Task: estimate the ML-r²SCAN result for Sr2Nb5HO9 in P4/mmm, No. 123.
Answer: ΔEf -2.62 eV/atom